Formula, Theory, Remark, Work of separation [J/m²]
MgPdF6 (01-12)/tetragonal ZrO2 (001), ML-r²SCAN+rVV10, this method failed a lab check, 0.89
CaS (100)/Sr3GeO (100), ML-r²SCAN+rVV10, this method failed a lab check, 0.54